Surrogate-model predictions

* Pbcm PbO(100) grown on Pnnm FeP$_2$(001): ML-estimated r2SCAN+rVV10 work of separation 0.82 J/m²